Machine-learning estimates for materials that may not exist:

ML-r2SCAN+rVV10 run on a-Zr0.48Ta0.28La0.24O2.02 (remark: a learned potential made the glass) finished: E_form = -3.5 eV per atom
ML-r2SCAN+rVV10 run on a-Al0.67Zn0.33O1.34 (remark: a learned potential made the glass) finished: E_form = -2.8 eV per atom
ML-r2SCAN+rVV10 run on amorphous Zn80Sn15Ga5 oxide (remark: a learned potential made the glass) finished: E_form = -1.6 eV per atom
ML-r2SCAN+rVV10 run on a-Se0.59Ti0.21Sc0.12As0.08 (remark: a learned potential made the glass) finished: E_form = -1.1 eV per atom